Estimates, from a fitted model

Table. ML-estimated longitudinal sound speed [km s⁻¹].
MnAsBr 3.39
LuSnP (space group F4̄3m, No. 216) 4.06
BRh2S 5.6
Nb₀.₆Ti₀.₄FeSb 5.6
LaNi₂AsSn 4.55
CeZn₃As₃ 4.39
Mn₂Fe₁.₁₃Co₀.₈₇P₂ 6.3
Mg₀.₅Cu₀.₅SiO₃ 7.4